Rough figures, taken from calculations and perturbed at random

approximate HSE06 run on HfO2, Ti in interstitial configuration in the +4 charge state, monoclinic finished: migration barrier (along [1 0 1]) = 2.28 eV
approximate r2SCAN run on AlAs (F-43m), Ti(i) with charge +1, zinc-blende, unpaired electrons: 3 finished: energy barrier for diffusion (excluding formation) (in all three dimensions) = 1.45 eV